Estimates, from a fitted model

# ML-estimated total thermal conductivity [W m⁻¹ K⁻¹]
LaCsTeO, 1.5
Hg0.69Cd0.31Te, 1.0
Al2GeO5 (Pnnm), 6.1
Br$_{2}$CuF$_{6}$N$_{2}$, 1.1
Fe$_{4}$Ba$_{6}$Te$_{9}$Se$_{3}$, 0.8
FePO$_{3}$, 3.8
AgCeP$_{2}$, 3.6
Mn$_{3}$Ge$_{2}$S$_{6}$, 2.4
ZrAs$_{1.53}$B$_{0.05}$Se$_{0.39}$, 4.5
Cu$_{2}$CaSb$_{2}$, 24
Tl$_{2}$S$_{3}$, 0.74
Sn$_{3.8}$Pb$_{0.2}$SI$_{6}$ (C2/m), 0.42
GeSb2O3F2 (P31m), 1.9
Pr$_{3}$Ca$_{2}$P$_{3}$O$_{14}$ (R$\bar{3}$m), 2.1
LiY0.21Lu0.79F4, 3.8
NaLaW$_{2}$Se$_{8}$, 0.9
Na$_{2}$CsI$_{3}$ (Pnma), 0.58
CeAgSe$_{2}$, 1.0
NbHoBa$_{2}$O$_{6}$, 3.0
Ta$_{5}$Te$_{4}$, 3.7
Ca$_{4}$GdB$_{3}$S$_{0.2}$O$_{9.8}$, 2.0
HfIrNa$_{4}$O$_{6}$, 2.5
PbMo$_{2}$Ba$_{2}$O$_{10}$, 1.8
ZnSnP0.38As1.62, 2.6